Machine-learning estimates, not calculations

[ML-predicted HSE06] zinc-blende GaAs [F-43m], In_Ga-P_Ga complex: binding energy of the neutral pair = 0.15 eV
[ML-predicted HSE06] monoclinic ZrO2, complex of substitutional niobium on the zirconium sublattice and a N_i interstitial: binding energy with pair and constituents neutral = 1.77 eV
[ML-estimated DFT-HSE06] 4H-carborundum, Bi substitutional on C neighboring a vanadium substitutional on Si: binding energy Eb ((Bi_C–vanadium_Si)′ formed from Bi_C^× + vanadium_Si′, positive if bound) = 1.27 eV
[estimated HSE06] α-quartz SiO2, Al on Si's site next to interstitial C: binding energy (positive if they attract) (Al_Si(-1) + C_i(-2) → Al_Si–C_i(-3)) = -1.15 eV
[estimated HSE06] monoclinic HfO2, nearest-neighbor pair of a missing O atom and N at an O site: reaction energy gain for N_O(+2) + v_O(+2) → N_O–v_O(+4) = -0.38 eV
[ML-HSE06] diamond cubic Si [Fd-3m], interstitial Na next to interstitial Na: binding energy (positive if they attract) (Na_i(+1) + Na_i(+1) + 2 e⁻ → Na_i–Na_i(0)) = -0.03 eV
[ML-predicted HSE06] cubic diamond (C), 1NN complex of the N_i defect with Al occupying one C site: charge-neutral pair binding energy = 3 eV
[estimated HSE06] hexagonal GaN, Co at an interstitial site adjacent to the Y-on-Ga substitution: binding energy, neutral complex from neutral partners = 0.23 eV
[ML-predicted HSE06] 2H-AlN, Cl substituting for N next to a Hf atom occupying an Al site: binding energy (positive if they attract) (between neutral defects) = 1.22 eV
[ML-estimated HSE06] β-Si3N4, 1NN complex of substitutional P on the N site with Be on the Si sublattice: complex binding energy for total charge +4 = 5.83 eV
[ML-estimated HSE06] theta-Al2O3 [C2/m], complex of Fe in place of one Al atom and a Be atom at an interstitial site: binding energy of the complex formed via Fe_Al(-1) + Be_i(+2) → Fe_Al–Be_i(+1) = 1.97 eV
[ML-predicted HSE06] Hf0.5Zr0.5O2 in hafnia's polar orthorhombic form, with Hf and Zr in alternate (001) planes, O interstitial beside a Mn interstitial: binding energy of the pair in charge state -1 = 0.79 eV
[surrogate HSE06] zinc-blende ZnS, Ni substituting for Zn paired with Ti at a site normally held by Zn at nearest-neighbour distance: fixed-charge binding energy for Ni_Zn(0) + Ti_Zn(+1) → Ni_Zn–Ti_Zn(+1) = 0.13 eV
[ML-estimated HSE06] wurtzite BeO [P63mc], Co_i-Cu_i pair: energy released by the reaction Co_i(+1) + Cu_i(+1) → Co_i–Cu_i(+2) = -0.25 eV
[ML-estimated HSE06] β-Ga2O3 [C2/m], cadmium atom occupying a gallium site paired with zinc replacing a gallium atom: complex binding energy, Cd_Ga(0) + Zn_Ga(0) → Cd_Ga–Zn_Ga(0) = 0.47 eV
[ML-estimated HSE06] 2H-WS2 [P63/mmc], Cu_W-Sn_W complex: complex binding energy for total charge -2 = 0.13 eV